Neural-network predictions for known or invented materials

Calculations on a native ruthenium interstitial in rhombohedral BaRuO<sub>5</sub> (R-3c, No. 167) with ML-r2SCAN with HSE06 band edges (remark: further charges may be stable) yield an ε(+/0) − E<sub>v</sub> of 1.99 eV.
With ML-r2SCAN with HSE06 band edges, we obtain for interstitial H in TlSrVO4 (P-1) (remark: further charges may be stable) an ε(+/0) − E<sub>v</sub> of 2.85 eV.
Calculations on zinc-site nitrogen in monoclinic Mg<sub>3</sub>ZnO<sub>4</sub> (C2/c, No. 15) with ML-hybrid DFT (HSE06) (remark: further charges may be stable) yield an ε(+/0) − E<sub>v</sub> of 2.12 eV.
With ML-hybrid DFT (HSE06), we obtain for strontium-site indium in monoclinic SrTaF<sub>7</sub> (P2<sub>1</sub>/m, No. 11) (remark: further charges may be stable) an ε(+/0) − E<sub>v</sub> of 5.05 eV.